Surrogate-model predictions

| crystal | theory | remark | interfacial work of separation [J m-2] |
|---|---|---|---|
| fcc Au(100)/rock-salt KI(100) interface | ML-predicted r2SCAN+rVV10 | this method failed a lab check: work of separation | 0.5 |